Surrogate-model predictions

surrogate HSE06 predicts that Co_i–Zr_Hf in monoclinic hafnium(IV) oxide (P21/c, #14) (remark: shallow levels aren't counted) has a (+3/+2) CTL above the VBM of 1.35 eV. surrogate HSE06 gives Fe_i–Be_Si in 4H-carborundum (P63mc, #186) a pairing energy ((Be_Si-Fe_i)^0 formed from Be_Si^-1 + Fe_i^+1, energy cost of separating the pair) of 2.56 eV.